{"compound": "Ge–Sb–S glass (6 at.% Ge, 18 at.% Sb and 76 at.% S)", "method": "ML-r2SCAN with HSE06's shift", "remark": "a learned potential made the glass; this method failed a lab check", "estimated optical band gap E_g from the Tauc plot [eV]": 1.96}
{"compound": "amorphous Pb70Zr30 oxynitride with 87% N", "method": "ML-r2SCAN with HSE06's shift", "remark": "a learned potential made the glass; this method failed a lab check", "estimated optical band gap E_g from the Tauc plot [eV]": 1.98}
{"compound": "amorphous Al55Nb27Ta18 oxide", "method": "ML-r2SCAN with HSE06's shift", "remark": "a learned potential made the glass; this method failed a lab check", "estimated optical band gap E_g from the Tauc plot [eV]": 4.45}
{"compound": "amorphous La52Zr21Sc17Ti10 oxide", "method": "ML-r2SCAN with HSE06's shift", "remark": "a learned potential made the glass; this method failed a lab check", "estimated optical band gap E_g from the Tauc plot [eV]": 4.78}